Output of a DFT surrogate for real and hypothetical materials.

compound & space group & method & result \\
\hline
Zr$_{3}$Cu$_{4}$Ge$_{4}$ & Immm, No. 71 & ML-r²SCAN & solar absorptivity of the opaque material 48.5 % \\
C$_{17}$H$_{13}$IY$_{2}$O & P-1, No. 2 & ML-r2SCAN+rVV10 shifted to the HSE06 gap & refractive index at a wavelength of 589 nm 1.97 \\
Y$_{6}$Nb$_{8}$TeS$_{12}$ & I4/mmm, No. 139 & ML-r²SCAN & ε$_{2}$^inter(2 eV) 10.8 \\
La20Lu2Zn5Ru3 & I4/mcm & ML-r²SCAN & spectral width of the hyperbolic regime 0.000 eV \\
Rh$_{6}$PdPt & P4/mmm, No. 123 & ML-r²SCAN & elastic constant C$_{66}$ 155.1 GPa \\
Bi$_{2}$CoAlO$_{6}$ & R-3, No. 148 & ML-r2SCAN+U and HSE06 & I$_{IR}$ of the strongest band 2692 km/mol \\
Y$_{2}$In$_{3}$Mg$_{3}$ & Pmmm, No. 47 & ML-r²SCAN & R(650 nm) 62.0 % \\
YMgNb$_{5}$Pt$_{2}$Rh & Pm, No. 6 & ML-r²SCAN & largest principal plasma frequency 3.55 eV \\